Formula	Space group	System	Functional	Result
K3AuTe(031) surface	Pnma, no. 62	-	ML-DFT (r2SCAN)	specific surface energy 0.2 J/m2
SnTiO4	Cmmm	at 300 K	ML-DFT (r2SCAN)	monoisotopic lattice thermal conductivity 17 W/(m K)
Y6MgTe8	Fm-3m, no. 225	-	ML-r²SCAN+rVV10	predicted energy band gap 0.0 eV
LaAgSe2	P2_12_12_1, no. 19	-	ML-r²SCAN+rVV10	effective mass of holes 0.8 m0